Machine-learning estimates, not calculations

Crystal & Method & Remark & Result \\
\hline
P-6m2 ZrTe(10-10) on I-4 ZnGa2Se4(001) & ML-estimated r2SCAN+rVV10 & this method failed a lab check: work of separation & separation work 0.66 J/m^2 \\
Cmcm HfSi2(001) on I-42m Cu2WS4(001) & ML-estimated r2SCAN+rVV10 & this method failed a lab check: work of separation & separation work 0.54 J/m^2 \\
R-3m PtTe(0001) on a P2$_1$/c Ag$_2$SiS$_3$(10-1) substrate & ML-estimated r2SCAN+rVV10 & this method failed a lab check: work of separation & separation work 0.35 J/m^2 \\
P2$_1$3 FeSi(110) on a Fm-3m PbS(110) substrate & ML-estimated r2SCAN+rVV10 & - & separation work 1.57 J/m^2 \\
film of Pt(001) on HfO$_2$(100) (polar orthorhombic hafnia type) & ML-estimated r2SCAN+rVV10 & this method failed a lab check: a work of adhesion's change between two substrates & ideal work of separation (W$_{sep}$) 1.48 J/m^2 \\
Fm-3m ScS(100) on 4H SiC(11-20) & ML-estimated r2SCAN+rVV10 & this method failed a lab check: work of separation & separation work 2.03 J/m^2 \\
film of La(111) on fluorite-type ThO$_2$(111) & ML-estimated r2SCAN+rVV10 & this method failed a lab check: a work of adhesion's change between two substrates & ideal work of separation (W$_{sep}$) 1.12 J/m^2 \\
Ce(001) on La2SiO5(−101) (X1 oxyorthosilicate structure) & ML-estimated r2SCAN+rVV10 & this method failed a lab check: a work of adhesion's change between two substrates & ideal work of separation (W$_{sep}$) 1.19 J/m^2 \\
R-3m Ti$_5$Al$_2$C$_3$(0001) on a Pm-3m NbIr$_3$(100) substrate & ML-estimated r2SCAN+rVV10 & - & separation work 6.24 J/m^2 \\
I-42d CdGeAs$_2$(110) on an Immm Na$_2$PtO$_2$(011) substrate & ML-estimated r2SCAN+rVV10 & - & separation work 0.46 J/m^2 \\
R-3m SnSb$_2$Te$_4$(0001) on a Fm-3m CdF$_2$(110) substrate & ML-estimated r2SCAN+rVV10 & - & separation work 0.34 J/m^2 \\
Fm-3m Ir(100) on a Pm-3m LuMg(111) substrate & ML-estimated r2SCAN+rVV10 & - & separation work 4.87 J/m^2 \\
film of La(111) on litharge-type SnO(001) & ML-estimated r2SCAN+rVV10 & this method failed a lab check: a work of adhesion's change between two substrates & ideal work of separation (W$_{sep}$) 0.95 J/m^2 \\
P6$_3$/mcm Ti$_5$Si$_3$(10-10) on a Cc Cu$_2$GeS$_3$(010) substrate & ML-estimated r2SCAN+rVV10 & this method failed a lab check: work of separation & separation work 3.18 J/m^2 \\
Sn(100) on B-ended TiB2(0001) (aluminium diboride structure) & ML-estimated r2SCAN+rVV10 & this method has passed no lab check, and failed one on pairs that react & ideal work of separation (W$_{sep}$) 2.24 J/m^2 \\
film of Pd(001) on scheelite-type CaWO$_4$(001) & ML-estimated r2SCAN+rVV10 & this method failed a lab check: a work of adhesion's change between two substrates & ideal work of separation (W$_{sep}$) 0.75 J/m^2 \\